Surrogate-model predictions

formula & system & theory & remark & result \\
\hline
sphalerite ZnTe & single Fe interstitial as a nearest neighbour of the As_Zn substitutional defect & ML-HSE06 & shallow levels aren't counted & ε(+2/+1) referenced to the valence band edge 0.46 eV \\
wurtzite GaN & 1NN complex of the S_N substitutional defect with the Mo-on-Ga substitution & estimated HSE06 & shallow levels aren't counted & +2/+1 level, VBM-referenced 1.79 eV \\